Estimates for ideal, clean interfaces

NiSi2(111) (fluorite structure)/Pb(001) interface / surrogate r2SCAN+rVV10 (remark: this method has passed no lab check, and failed one on pairs that react) / work of separation 1.27 J/m²
B-terminated MoB2(0001) (rhombohedral MoB2 structure)/Ca(111) interface / surrogate r2SCAN+rVV10 (remark: this method has passed no lab check, and failed one on pairs that react) / work of separation 3.25 J/m²
Hf(0001) on NiSi2(111) / surrogate r2SCAN+rVV10 / work of separation 3.7 J/m²
HfH2(101) on MgB2(10-10) / surrogate r2SCAN+rVV10 / work of separation 3.57 J/m²
Fm-3m YSe(100) on Pa-3 MgSe2(100) / surrogate r2SCAN+rVV10 (remark: this method failed a lab check: work of separation) / work of separation 1.46 J/m²
CuAu(001) on CoSn2(110) / surrogate r2SCAN+rVV10 / work of separation 2.71 J/m²
ZrSi2(010) on cubic ZrO2(110) / surrogate r2SCAN+rVV10 (remark: this method failed a lab check: work of separation) / work of separation 2.02 J/m²
Fm-3m ErSb(100) on Pnma GaO2H(100) / surrogate r2SCAN+rVV10 (remark: this method failed a lab check: work of separation) / work of separation 0.83 J/m²
Hf5Ge3(0001) on Bi(0001) / surrogate r2SCAN+rVV10 / work of separation 1.88 J/m²
Pt(110) on V5Si3(100) / surrogate r2SCAN+rVV10 / work of separation 5.88 J/m²
Ti(10-10) on ScPt(110) / surrogate r2SCAN+rVV10 / work of separation 3.28 J/m²
LiF(110) (rock salt structure)/Co(0001) interface / surrogate r2SCAN+rVV10 (remark: this method failed a lab check: a work of adhesion's change between two substrates) / work of separation 0.59 J/m²
CuZn(110) on ZrSi(111) (FeB structure) / surrogate r2SCAN+rVV10 (remark: this method has passed no lab check, and failed one on pairs that react) / work of separation 2.68 J/m²
Si-terminated Mo3Si(110) (A15 structure)/Ag(111) interface / surrogate r2SCAN+rVV10 (remark: this method has passed no lab check, and failed one on pairs that react) / work of separation 2.3 J/m²
tetragonal BaTiO3(100) on HfSe3(001) / surrogate r2SCAN+rVV10 / work of separation 0.48 J/m²
Zr5Te4(100) on Cu2SiSe3(010) / surrogate r2SCAN+rVV10 (remark: this method failed a lab check: work of separation) / work of separation 1.03 J/m²